Surrogate-model predictions

[ML-estimated r²SCAN+rVV10] tetragonal CdZnTe₂(100) [zincblende (110)]/orthorhombic Sr₂Si(100) stack: separation work = 1.12 J/m^2
[ML-estimated r²SCAN+rVV10] orthorhombic YGe(001)/rock-salt ErAs(100) stack: separation work = 1.25 J/m^2
[ML-estimated r²SCAN+rVV10] trigonal MgO₂H₂(0001)/hexagonal WSe₂(0001) stack: separation work = 0.24 J/m^2
[ML-estimated r²SCAN+rVV10] CsCl-type LiTl(110)/tetragonal MoSi₂(001) stack: separation work = 1.67 J/m^2
[ML-estimated r²SCAN+rVV10] fcc Cu(100)/rhombohedral InSe(0001) stack (remark: this method failed a lab check: work of separation): separation work = 0.78 J/m^2
[ML-estimated r²SCAN+rVV10] Fm-3m HfO2(110) on Ia-3 Sc2O3(110): separation work = 3.39 J/m^2
[ML-estimated r²SCAN+rVV10] Pnma SrRuO3(010) on Fm-3m K2O(111) (remark: this method failed a lab check: work of separation): separation work = 1.61 J/m^2
[ML-estimated r²SCAN+rVV10] Fm-3m Ag(111) on Pmmn Cu3Ge(001): separation work = 2.18 J/m^2
[ML-estimated r²SCAN+rVV10] I4/mcm CoSn2(110) on Cmce Ba2PdF6(100) (remark: this method failed a lab check: work of separation): separation work = 0.65 J/m^2
[ML-estimated r²SCAN+rVV10] R-3m PtTe(0001) on Pmn21 AgCd2GaS4(100) (remark: this method failed a lab check: work of separation): separation work = 0.38 J/m^2
[ML-estimated r²SCAN+rVV10] cubic Cu₃Au(110)/rhombohedral LaCuO₂(011̄2) stack (remark: this method failed a lab check: work of separation): separation work = 1.26 J/m^2
[ML-estimated r²SCAN+rVV10] AgMg(110) on TiSi2(010) (C54 structure) (remark: this method has passed no lab check, and failed one on pairs that react): ideal work of separation (W_sep) = 1.99 J/m^2
[ML-estimated r²SCAN+rVV10] hexagonal Ta₂AlC(0001)/tetragonal SrGa₄(112) stack: separation work = 3.24 J/m^2
[ML-estimated r²SCAN+rVV10] AgMg(110) on MoSi2(101) (molybdenum disilicide structure) (remark: this method has passed no lab check, and failed one on pairs that react): ideal work of separation (W_sep) = 2.24 J/m^2
[ML-estimated r²SCAN+rVV10] tetragonal TaAs(001)/rhombohedral LaCuO₂(112̄0) stack (remark: this method failed a lab check: work of separation): separation work = 1.65 J/m^2
[ML-estimated r²SCAN+rVV10] orthorhombic Sr₂SnS₄(010)/orthorhombic LaInO₃(100) stack: separation work = 0.91 J/m^2
[ML-estimated r²SCAN+rVV10] cubic LaMg₂(111)/hexagonal Hf(0001) stack: separation work = 2.53 J/m^2
[ML-estimated r²SCAN+rVV10] cubic LaRu₂(100)/hexagonal PtSb(101̄0) stack: separation work = 2.57 J/m^2
[ML-estimated r²SCAN+rVV10] hexagonal MnBi(101̄0)/cubic Mg₂Sn(110) stack (remark: this method failed a lab check: work of separation): separation work = 0.86 J/m^2
[ML-estimated r²SCAN+rVV10] MoSi2-type TaNi₂(001)/hexagonal Ru(101̄0) stack: separation work = 5.05 J/m^2
[ML-estimated r²SCAN+rVV10] CuZn(110)–Cu₂O(111) (cuprite structure) interface (remark: this method failed a lab check: a work of adhesion's change between two substrates): ideal work of separation (W_sep) = 1.93 J/m^2
[ML-estimated r²SCAN+rVV10] Fm-3m Co2MnSi(111) on I4/mmm Sm2O2Te(101) (remark: this method failed a lab check: work of separation): separation work = 2.05 J/m^2
[ML-estimated r²SCAN+rVV10] bcc Ta(110)/hexagonal Nb₃Se₄(112̄0) stack: separation work = 2.29 J/m^2
[ML-estimated r²SCAN+rVV10] I4/mmm In(101) on Pm-3m YbPd(110): separation work = 1.86 J/m^2